Machine-learning estimates, not calculations

ML-predicted DFT (r2SCAN) gives diffusion of Si-site Mo via Si vacancies in 3C-SiC (2- charge state) a migration barrier of 4.03 eV.